ML-r2SCAN+rVV10 gives a Pb(111) coating on Si3N4(10−10) (β-silicon nitride type) (remark: this method failed a lab check) a work of separation of 1.2 J/m².